Machine-learning estimates, not calculations

F on O's site next to Sb on Sc's site in cubic Sc2O3 (Ia-3) was studied in ML-estimated HSE06 hybrid DFT, where its Eb (positive means attraction) for EF at midgap equals -0.58 eV.
Within estimated HSE06 hybrid DFT, a pair made of a fluorine atom occupying an arsenic lattice site and a tantalum atom occupying a gallium lattice site (FAs–TaGa) in ZB GaAs is found to have an Eb (positive means attraction) for (F_As-Ta_Ga)^-2 from F_As^-2 + Ta_Ga^0 of 1.28 eV.
Within ML-estimated HSE06 hybrid DFT, a pair made of the carbon interstitial and the chlorine interstitial (C_i–Cl_i) in c-Si is found to have an Eb (positive means attraction) for (C_i-Cl_i)^-1 from C_i^-1 + Cl_i^0 of 2.23 eV.
A vacancy of Ga next to a vacancy of Ga in wurtzite GaN (P63mc) was studied in surrogate HSE06 hybrid DFT, where its Eb (positive means attraction) for (Va_Ga-Va_Ga)^0 from Va_Ga^0 + Va_Ga^0 equals 1.22 eV.
A pair made of a hafnium atom occupying a silicon lattice site and a phosphorus atom occupying a silicon lattice site (HfSi–PSi) in β-Si3N4 was studied in ML-predicted HSE06 hybrid DFT, where its Eb (positive means attraction) for neutral pair from neutral constituents equals 0.95 eV.
Within ML-HSE06 hybrid DFT, a pair made of a tin atom occupying a copper lattice site and an oxygen self-interstitial (Sn_Cu–O_i) in cubic Cu2O (Pn-3m, #224) is found to have an Eb (positive means attraction) for (Sn_Cu-O_i)^+1 from Sn_Cu^+1 + O_i^0 of 0.17 eV.
Within estimated HSE06 hybrid DFT, a pair made of a boron atom occupying a silicon lattice site and the nitrogen interstitial (B_Si–N_i) in 4H-SiC is found to have an Eb (positive means attraction) for (B_Si-N_i)^+1 from B_Si^0 + N_i^+1 of 2.83 eV.
Within surrogate HSE06 hybrid DFT, Ca on Al's site next to Sn on Al's site in α-Al2O3 (R-3c) is found to have an Eb (positive means attraction) for EF at the CBM of -0.17 eV.
Within estimated HSE06 hybrid DFT, In on Al's site next to interstitial N in wurtzite AlN (P63mc) is found to have an Eb (positive means attraction) for (In_Al-N_i)^-1 from In_Al^0 + N_i^-1 of -0.08 eV.
A pair made of a substitutional silicon atom and the cobalt interstitial (Si_C–Co_i) in diamond (C) was studied in ML-estimated HSE06 hybrid DFT, where its Eb (positive means attraction) for (Si_C-Co_i)^0 from Si_C^0 + Co_i^0 equals 0.13 eV.
Cu on Hf's site next to Nb on Hf's site in monoclinic HfO2 (P21/c) was studied in ML-HSE06 hybrid DFT, where its Eb (positive means attraction) for neutral pair from neutral constituents equals 3.3 eV.
Within estimated HSE06 hybrid DFT, Ge on Ca's site next to interstitial Co in CaF2 (Fm-3m) is found to have an Eb (positive means attraction) for EF at the CBM of 1.46 eV.